Estimates from a network trained on simulations for known or invented materials (not simulated directly):

When the In0.5625Al0.4375As0.25P0.75/Al0.875Ga0.125As0.0625Sb0.9375 heterojunction (substrate: In0.875Al0.125As(001)) is calculated with ML-HSE06+SOC (remark: this method failed a lab check), the conduction band offset Ec(Al0.875Ga0.125As0.0625Sb0.9375) − Ec(In0.5625Al0.4375As0.25P0.75) is 0.50 eV. When monolayer SnS on ZrTe2 is calculated with ML-r2SCAN+rVV10, the unrelaxed work of adhesion is 0.31 J/m2.